TlSrI3 (space group Pnma)
functional: ML-r²SCAN
bulk modulus: 14.6 GPa